# Estimates from a network trained on simulations for possibly hypothetical materials

LiNaKPS₄ (I-4, #82) by ML-r2SCANh → electronic part of the relative permittivity (ε_el) 3.58